the interface of KTaO3 with SrSn0.75Ti0.25O3, strained to SrZrO3 (001) was studied in an ML model of a dielectric-dependent hybrid + spin-orbit coupling (remark: this method failed a lab check), where its Ev(KTaO3) - Ev(SrSn0.75Ti0.25O3) equals 0.38 eV.
Within an ML model of a dielectric-dependent hybrid + spin-orbit coupling, the interface of LaScO3 with CaSnO3, strained to GdScO3 (001) (remark: this method failed a lab check) is found to have an Ev(LaScO3) - Ev(CaSnO3) of 0.86 eV.
the interface of CaZr0.5Hf0.5O3 with CaSnO3, strained to SrTiO3 (001) was studied in an ML model of a dielectric-dependent hybrid + spin-orbit coupling (remark: this method failed a lab check), where its Ev(CaZr0.5Hf0.5O3) - Ev(CaSnO3) equals 0.42 eV.
Within an ML model of a dielectric-dependent hybrid + spin-orbit coupling, SrHfO3/BaSnO3 on KNbO3(001) (remark: this method failed a lab check) is found to have an Ev(SrHfO3) - Ev(BaSnO3) of 0.17 eV.
the interface of K0.5Na0.5NbO3 with LaIn0.5Lu0.5O3, strained to KTaO3 (001) was studied in an ML model of a dielectric-dependent hybrid + spin-orbit coupling (remark: this method failed a lab check), where its Ev(K0.5Na0.5NbO3) - Ev(LaIn0.5Lu0.5O3) equals -0.25 eV.
Within an ML model of a dielectric-dependent hybrid + spin-orbit coupling, the interface of LaGa0.25Sc0.75O3 with KTaO3, strained to BaHf0.25Ti0.75O3 (001) (remark: this method failed a lab check) is found to have an Ev(LaGa0.25Sc0.75O3) - Ev(KTaO3) of 0.01 eV.
Within an ML model of a dielectric-dependent hybrid + spin-orbit coupling, the interface of β-Al0.75In0.25GaO3 with β-AlGaO3, strained to β-Al1.5Ga0.5O3 (−201) (remark: this method failed a lab check) is found to have an Ev(β-Al0.75In0.25GaO3) - Ev(β-AlGaO3) of 0.34 eV.
the interface of β-In0.5Ga1.5O3 with β-Al0.75Ga1.25O3, strained to β-In0.25Ga1.75O3 (001) was studied in an ML model of a dielectric-dependent hybrid + spin-orbit coupling (remark: this method failed a lab check), where its Ev(β-In0.5Ga1.5O3) - Ev(β-Al0.75Ga1.25O3) equals 0.08 eV.
Within an ML model of a dielectric-dependent hybrid + spin-orbit coupling, the interface of β-Al0.25In0.5Ga1.25O3 with β-AlIn0.5Ga0.5O3, strained to β-Ga2O3 (−201) (remark: this method failed a lab check) is found to have an Ev(β-Al0.25In0.5Ga1.25O3) - Ev(β-AlIn0.5Ga0.5O3) of 0.15 eV.
the interface of β-In0.25Ga1.75O3 with β-Al1.25Ga0.75O3, strained to β-In0.25Ga1.75O3 (010) was studied in an ML model of a dielectric-dependent hybrid + spin-orbit coupling (remark: this method failed a lab check), where its Ev(β-In0.25Ga1.75O3) - Ev(β-Al1.25Ga0.75O3) equals 0.01 eV.
Within an ML model of a dielectric-dependent hybrid + spin-orbit coupling, the interface of AgNbO3 with PbTiO3, strained to PbZr0.5Ge0.5O3 (001) (remark: this method failed a lab check) is found to have an Ev(AgNbO3) - Ev(PbTiO3) of -0.24 eV.
Within an ML model of a dielectric-dependent hybrid + spin-orbit coupling, the interface of SrHfO3 with PbHfO3, strained to LaInO3 (001) (remark: this method failed a lab check) is found to have an Ev(SrHfO3) - Ev(PbHfO3) of -1.23 eV.
Within an ML model of a dielectric-dependent hybrid + spin-orbit coupling, the interface of SrTiO3 with K0.5Na0.5Ta0.5Nb0.5O3, strained to Ba0.5Pb0.5SnO3 (001) (remark: this method failed a lab check) is found to have an Ev(SrTiO3) - Ev(K0.5Na0.5Ta0.5Nb0.5O3) of 0.22 eV.
Within an ML model of a dielectric-dependent hybrid + spin-orbit coupling, the interface of β-AlIn0.25Ga0.75O3 with β-Al0.75In0.5Ga0.75O3, strained to β-Ga2O3 (001) (remark: this method failed a lab check) is found to have an Ev(β-AlIn0.25Ga0.75O3) - Ev(β-Al0.75In0.5Ga0.75O3) of -0.26 eV.
the interface of NaSbO3 with CaSnO3, strained to La0.5Bi0.5Ga0.75Sc0.25O3 (001) was studied in an ML model of a dielectric-dependent hybrid + spin-orbit coupling (remark: this method failed a lab check), where its Ev(NaSbO3) - Ev(CaSnO3) equals -0.07 eV.
the interface of K0.5Ag0.5Ta0.75Nb0.25O3 with SrHfO3, strained to AgNbO3 (001) was studied in an ML model of a dielectric-dependent hybrid + spin-orbit coupling (remark: this method failed a lab check), where its Ev(K0.5Ag0.5Ta0.75Nb0.25O3) - Ev(SrHfO3) equals 0.61 eV.
NaTaO3/K0.5Ag0.5TaO3 on K0.5Ag0.5TaO3(001) was studied in an ML model of a dielectric-dependent hybrid + spin-orbit coupling (remark: this method failed a lab check), where its Ev(NaTaO3) - Ev(K0.5Ag0.5TaO3) equals -0.31 eV.
the interface of KTaO3 with NaSbO3, strained to SrSnO3 (001) was studied in an ML model of a dielectric-dependent hybrid + spin-orbit coupling (remark: this method failed a lab check), where its Ev(KTaO3) - Ev(NaSbO3) equals 0.37 eV.
Within an ML model of a dielectric-dependent hybrid + spin-orbit coupling, the interface of Ba0.5Sr0.5TiO3 with PbTiO3, strained to BaHf0.25Ti0.75O3 (001) (remark: this method failed a lab check) is found to have an Ev(Ba0.5Sr0.5TiO3) - Ev(PbTiO3) of -0.81 eV.
Within an ML model of a dielectric-dependent hybrid + spin-orbit coupling, the interface of β-Al0.5Ga1.5O3 with β-Al1.25In0.5Ga0.25O3, strained to β-In0.25Ga1.75O3 (010) (remark: this method failed a lab check) is found to have an Ev(β-Al0.5Ga1.5O3) - Ev(β-Al1.25In0.5Ga0.25O3) of 0.25 eV.
Within an ML model of a dielectric-dependent hybrid + spin-orbit coupling, the interface of PbSnO3 with Ba0.5Ca0.5Hf0.5Ti0.5O3, strained to BaTiO3 (001) (remark: this method failed a lab check) is found to have an Ev(PbSnO3) - Ev(Ba0.5Ca0.5Hf0.5Ti0.5O3) of 0.72 eV.
Within an ML model of a dielectric-dependent hybrid + spin-orbit coupling, La0.5Y0.5InO3/BaSnO3 on BaSnO3(001) (remark: this method failed a lab check) is found to have an Ev(La0.5Y0.5InO3) - Ev(BaSnO3) of 0.52 eV.
Within an ML model of a dielectric-dependent hybrid + spin-orbit coupling, the interface of Sr0.5Ca0.5Zr0.75Ti0.25O3 with Sr0.5Pb0.5HfO3, strained to BaSn0.5Ge0.5O3 (001) (remark: this method failed a lab check) is found to have an Ev(Sr0.5Ca0.5Zr0.75Ti0.25O3) - Ev(Sr0.5Pb0.5HfO3) of -1.10 eV.
Within an ML model of a dielectric-dependent hybrid + spin-orbit coupling, the interface of β-Ga2O3 with β-Al0.25Ga1.75O3, strained to β-Al0.5Ga1.5O3 (001) (remark: this method failed a lab check) is found to have an Ev(β-Ga2O3) - Ev(β-Al0.25Ga1.75O3) of 0.00 eV.
Within an ML model of a dielectric-dependent hybrid + spin-orbit coupling, PbHf0.75Sn0.25O3/K0.5Na0.5NbO3 on NdScO3(001) (remark: this method failed a lab check) is found to have an Ev(PbHf0.75Sn0.25O3) - Ev(K0.5Na0.5NbO3) of 0.59 eV.
La0.5Y0.5Al0.5Ga0.5O3/SrSn0.5Ti0.5O3 on SrTiO3(001) was studied in an ML model of a dielectric-dependent hybrid + spin-orbit coupling (remark: this method failed a lab check), where its Ev(La0.5Y0.5Al0.5Ga0.5O3) - Ev(SrSn0.5Ti0.5O3) equals 0.13 eV.
Within an ML model of a dielectric-dependent hybrid + spin-orbit coupling, β-Al0.25In0.25Ga1.5O3/β-AlIn0.25Ga0.75O3 on β-In0.25Ga1.75O3(010) (remark: this method failed a lab check) is found to have an Ev(β-Al0.25In0.25Ga1.5O3) - Ev(β-AlIn0.25Ga0.75O3) of 0.09 eV.
Within an ML model of a dielectric-dependent hybrid + spin-orbit coupling, SrHfO3/KNb0.5Sb0.5O3 on SrTiO3(001) (remark: this method failed a lab check) is found to have an Ev(SrHfO3) - Ev(KNb0.5Sb0.5O3) of 0.19 eV.
the interface of Ba0.5Sr0.5Hf0.5Ti0.5O3 with NaSbO3, strained to KTa0.25Sb0.75O3 (001) was studied in an ML model of a dielectric-dependent hybrid + spin-orbit coupling (remark: this method failed a lab check), where its Ev(Ba0.5Sr0.5Hf0.5Ti0.5O3) - Ev(NaSbO3) equals 0.58 eV.
SrHf0.5Sn0.5O3/Ba0.5Pb0.5TiO3 on SrSnO3(001) was studied in an ML model of a dielectric-dependent hybrid + spin-orbit coupling (remark: this method failed a lab check), where its Ev(SrHf0.5Sn0.5O3) - Ev(Ba0.5Pb0.5TiO3) equals -1.48 eV.
the interface of AgNbO3 with LaGa0.25Sc0.75O3, strained to LaAl0.75Sc0.25O3 (001) was studied in an ML model of a dielectric-dependent hybrid + spin-orbit coupling (remark: this method failed a lab check), where its Ev(AgNbO3) - Ev(LaGa0.25Sc0.75O3) equals 0.97 eV.
BaHf0.75Ti0.25O3/BiAl0.25Sc0.75O3 on BaSn0.75Ge0.25O3(001) was studied in an ML model of a dielectric-dependent hybrid + spin-orbit coupling (remark: this method failed a lab check), where its Ev(BaHf0.75Ti0.25O3) - Ev(BiAl0.25Sc0.75O3) equals -0.98 eV.